| formula | space group | functional | C44 [GPa] |
|---|---|---|---|
| Ni4Rh4Ga | I4/mmm | ML-r²SCAN | 129.7 |
| triclinic Ba5C15FeRh2Sr10 | P1, no. 1 | ML-r²SCAN | 14.3 |
| trigonal O9Sb2Sr3Zn | P-3m1, no. 164 | ML-r²SCAN | 76.7 |
| hexagonal YBa intermetallic | P6_3/mmc, no. 194 | ML-r²SCAN | 10.2 |
| MnAl4Ga3Fe2Ni6 | P4/mmm | ML-r²SCAN | 115.8 |
| tetragonal Nb3Mo2Ru intermetallic | P4/mmm, no. 123 | ML-r²SCAN | 60.1 |
| rhombohedral potassium lanthanum protactinium sulfide (K4La3PaS8) | R-3m, no. 166 | ML-r2SCAN+rVV10 | 26.0 |
| cubic B2Ga9Ir6Ru3Th2Y2 | Pm-3m, no. 221 | ML-r²SCAN | 73.9 |